Approximate values from a learned model for materials that may not exist (not first-principles results):

Task: estimate the ML-r²SCAN result for a (10-1)-oriented surface of Ca2Mg3Ga (Cm, #8).
Answer: surface energy σ 0.72 J/m²

Q: What does ML-r²SCAN give for MoSBr4O4 (Imm2, #44) (temperature: 300)?
A: The isotropic average of the lattice thermal conductivity tensor at 300 K without isotopic disorder (phonon Boltzmann equation, r2SCAN meta-GGA) is 0.73 W/m-K.

Task: estimate the ML-r²SCAN result for a neutral O-site vacancy in Ho2Hf2O7 (Fd-3m, #227) (O-rich growth conditions).
Answer: formation enthalpy 5.99 eV

Q: What does ML-r2SCAN with HSE06 band edges give for YPb2 on a Si(110) substrate, with segregated Zr (remark: this method failed a lab check)?
A: The Schottky barrier height for electrons is 0.46 eV.

Q: What does ML-HSE06 + SOC give for an In0.1875Al0.125Ga0.6875As0.5P0.5/AlAs heterostructure on a (001) GaAs substrate (remark: this method failed a lab check)?
A: The conduction band offset of AlAs with respect to In0.1875Al0.125Ga0.6875As0.5P0.5 is -0.11 eV.

Q: What does ML-r²SCAN give for amorphous cobalt-zirconium-silicon-phosphorus (22 at.% Co, 3 at.% Zr, 70 at.% Si and 5 at.% P) (remark: a learned potential made the glass; the modulus is about 15% above a fully relaxed glass's)?
A: The E-modulus is 129 GPa.

Task: estimate the ML-r²SCAN result for Mg4In5SbO14 (P-1, #2).
Answer: effective mass of electrons 0.29 m0

Q: What does ML-r2SCAN+rVV10 give for single-layer WS2 contacted by PtTe2?
A: The unrelaxed work of adhesion is 0.27 J/m².

Q: What does ML-r²SCAN give for the (100) surface of Be2SnS4 (Pnma)?
A: The surface energy σ is 0.41 J/m².

Task: estimate the ML-r2SCAN with HSE06 band edges result for Hf substituting for Ta in 6H-Ba4Ta2O9 (P63/m, #176) (remark: further charges may be stable).
Answer: charge-state transition level (0/1-) referenced to the VBM 1.28 eV

Task: estimate the ML-r2SCAN and r2SCAN+rVV10 result for HfMgTe7P2 (R3).
Answer: high-frequency dielectric constant ε∞ 12.1

Q: What does ML-RPBE give for the (20-1) surface of Er4Cu4Ge9Sb3 (C2/m)?
A: The RPBE-calculated nitrogen adsorption energy ΔE_N* is 0.29 eV.

Task: estimate the ML-r2SCAN+rVV10 result for Pm-3m SmRh(100) on Fm-3m Cs2ZrCl6(110), fit 2 (remark: this method failed a lab check).
Answer: ideal work of separation (W_sep) 0.71 J/m²

Q: What does ML-HSE give for a (100)-oriented surface of LiSiPS (Pca21, #29) (from the bulk band edges)?
A: The VBM depth below vacuum is 6.22 eV.

Q: What does ML-r²SCAN give for a (11-1)-oriented surface of MgLa6S8 (P-1, #2)?
A: The surface energy σ is 0.60 J/m².

Q: What does ML-HSE give for a (101)-oriented surface of RbAs (P212121, #19) (from the bulk band edges)?
A: The VBM depth below vacuum is 2.06 eV.

Task: estimate the ML-r2SCAN+rVV10 with HSE06 band edges result for NiSi3P4(102) on Bi12GeO20(100).
Answer: valence band offset of NiSi3P4 with respect to Bi12GeO20 2.28 eV

Task: estimate the ML-r2SCAN+rVV10 result for a neutral O vacancy in Rb2Al2Sb2O7 (P-3m1) (O-rich).
Answer: formation enthalpy 4.81 eV

Task: estimate the ML-HSE result for Si vacancy in SrZnSi2O6 (C2/c) (remark: further charges may be stable).
Answer: charge-state transition level (1+/0) referenced to the VBM 1.35 eV

Q: What does ML-HSE give for ZnHfMoN4 (P4122, #91)?
A: The estimated band gap is 1.49 eV.

Q: What does ML-r2SCAN with HSE06's shift give for amorphous Co58Ta42 oxide (remark: a learned potential made the glass; this method failed a lab check)?
A: The estimated Tauc bandgap Eg is 4.25 eV.

Task: estimate the ML-r²SCAN result for Nb3Ni2Zn (P4/mmm, #123).
Answer: shear elastic modulus 52 GPa

Task: estimate the ML-RPBE result for the (11-20) surface of GeB3As3Ir2 (P3m1).
Answer: RPBE-calculated chlorine adsorption energy ΔE_Cl* -1.14 eV

Q: What does ML-r²SCAN give for TiSi on a GaP(001) substrate?
A: The interface energy E_int is 0.68 J/m².

Task: estimate the ML-r2SCAN+rVV10 result for amorphous Si27.3Zr9.2Al1.9O32.6N28.9 (remark: a learned potential made the glass).
Answer: E-modulus 144 GPa

Task: estimate the ML-r2SCAN+U result for Co3RhO4 (C2/c).
Answer: hole effective mass mp* 2.60 m0

Task: estimate the ML-r²SCAN result for Sr2Rh3AgSb4 (P-4m2, #115).
Answer: Drude plasma frequency 4.10 eV

Task: estimate the ML-r²SCAN result for CrTaC2 (P4/mmm, #123).
Answer: αV/3 at 300 K 5.9 ppm/°C

Q: What does ML-r2SCAN+rVV10 give for the V8N(100)/Ca2SnO4(101) interface, fit 2 (remark: this method failed a lab check)?
A: The ideal work of separation (W_sep) is 2.71 J/m².

Task: estimate the ML-r²SCAN result for TiFeCoPt (F-43m, #216).
Answer: compression modulus 190 GPa

Task: estimate the ML-HSE result for Ag vacancy in CaLaAgSe3 (Pmm2) (remark: further charges may be stable).
Answer: charge-state transition level (0/1-) referenced to the VBM 0.08 eV

Task: estimate the ML-r²SCAN result for a (10-14)-oriented surface of rubidium hexafluoroarsenate (RbAsF6) (R-3, #148) (from the bulk band edges).
Answer: VBM depth below vacuum 10.05 eV